Estimates for ideal, clean interfaces

| Formula | Method | Remark | Separation work [J/m²] |
|---|---|---|---|
| Pm-3m BaNbO3(100) on Im-3m W(110) | ML-r²SCAN+rVV10 | - | 2.5 |
| Ba3SnO(110) on a Cs2O(10-14) substrate | ML-r²SCAN+rVV10 | this method failed a lab check: work of separation | 0.6 |
| V5Si3(101) on a Ti3SiC2(0001) substrate | ML-r²SCAN+rVV10 | - | 4.3 |
| MoP(0001) on an YNi2(111) substrate | ML-r²SCAN+rVV10 | - | 3.6 |